# Estimates from a network trained on simulations for known or invented materials (not first-principles results)

formula; symmetry; method; remark; estimated band gap [eV]
W2AgTmO8; P2/c, #13; ML-r2SCAN; 4f levels left out; 2.56